{"formula": "TiNb2Ga2O10", "sg": "Cmcm", "xc": "ML-r2SCAN+rVV10, without spin-orbit coupling, over all directions", "mean electron mass [m_e]": 1.7}